Output of a DFT surrogate for materials that may not exist.

crystal; space group; method; double refraction at long wavelengths
Ti₂In₄Se₃S₉; Pmmn, No. 59; ML-r2SCAN shifted to the HSE06 gap; 0.3
K₂HI; P3̄1m, No. 162; ML-r2SCAN+rVV10 shifted to the HSE06 gap; 0.009
Cd₂MgS₂Br₂; Pca2₁, No. 29; ML-r2SCAN+rVV10 shifted to the HSE06 gap; 0.03
Be2AlGe3SbAs4; Pc; ML-r2SCAN shifted to the HSE06 gap; 0.11
Ag4TeSe5; P1; ML-r2SCAN+rVV10 shifted to the HSE06 gap; 0.7
TaO₂Cl; Pnma, No. 62; ML-r2SCAN+rVV10 shifted to the HSE06 gap; 0.11
Sr5Cu5O8; P-1; ML-r2SCAN+U shifted to the HSE06 gap; 0.13
mercury molybdenum selenide Hg₂MoSe₅; C2/m, No. 12; ML-r2SCAN shifted to the HSE06 gap; 0.6
sodium rubidium palladium fluoride NaRbPdF₆; P4₂nm, No. 102; ML-r2SCAN shifted to the HSE06 gap; 0.012
LiZnCl3; Cmc21; ML-r2SCAN+rVV10 shifted to the HSE06 gap; 0.04
barium tin sulfide Ba₂SnS₃; P3̄m1, No. 164; ML-r2SCAN+rVV10 shifted to the HSE06 gap; 0.04
HfOS; P4/nmm; ML-r2SCAN shifted to the HSE06 gap; 0.05
C₁₂H₂₂Au₂Cl₆F₄P₂; C2/m, No. 12; ML-r2SCAN+rVV10 shifted to the HSE06 gap; 0.10
C₁₁H₁₄ClF₃O₂S; P1̄, No. 2; ML-r2SCAN+rVV10 shifted to the HSE06 gap; 0.18
BaY₆Si₃B₆O₂₄Cl₂; P1̄, No. 2; ML-r2SCAN shifted to the HSE06 gap; 0.03
magnesium zinc oxide MgZnO₃; Pnma, No. 62; ML-r2SCAN+U shifted to the HSE06 gap; 0.24
potassium mercury bismuth iodide K₂HgBiI₆; R3̄, No. 148; ML-r2SCAN+rVV10 shifted to the HSE06 gap; 0.08
Ag2TaSbO6; P21; ML-r2SCAN+rVV10 shifted to the HSE06 gap; 0.023
Al(SH)Se; Cm; ML-r2SCAN+rVV10 shifted to the HSE06 gap; 0.11
K16Li24AlGa7S32; Ibam; ML-r2SCAN shifted to the HSE06 gap; 0.012
FeCuHgICl₅; P2₁, No. 4; ML-r2SCAN+U+rVV10 shifted to the HSE06 gap; 0.25
strontium calcium tin sulfide SrCa₂SnS₄; P2/m, No. 10; ML-r2SCAN+rVV10 shifted to the HSE06 gap; 0.03
rubidium silver antimonide Rb₃Ag₃Sb₂; R3̄m, No. 166; ML-r2SCAN+rVV10 shifted to the HSE06 gap; 0.10
rubidium bismuth chloride RbBiCl₄; P6₃, No. 173; ML-r2SCAN+rVV10 shifted to the HSE06 gap; 0.024
Sr₂Bi₂Cr₃MoO₁₂; R3, No. 146; ML-r2SCAN+U shifted to the HSE06 gap; 0.06
C₇H₅KOS; C2/c, No. 15; ML-r2SCAN+rVV10 shifted to the HSE06 gap; 0.3
GaAsCl₆; P2₁/c, No. 14; ML-r2SCAN+rVV10 shifted to the HSE06 gap; 0.07
strontium indium uranium nitride Sr₃In₂UN₆; C2/m, No. 12; ML-r2SCAN shifted to the HSE06 gap; 0.15
Rb₆O₂BrCl; I4/m, No. 87; ML-r2SCAN+rVV10 shifted to the HSE06 gap; 0.015
C2H14N2Nd2O16Mo4; P21/c; ML-r2SCAN+rVV10 shifted to the HSE06 gap; 0.04
BaTl6Si3B6O24F2; P3m1; ML-r2SCAN shifted to the HSE06 gap; 0.04
NaAg₂FeV₂O₈; P3̄, No. 147; ML-r2SCAN+U shifted to the HSE06 gap; 0.027